Surrogate-model predictions

film of V(110) on BaO(110) (rock salt type) / ML-predicted r²SCAN+rVV10 (remark: this method failed a lab check: a work of adhesion's change between two substrates) / ideal work of separation: 1.8 J m⁻²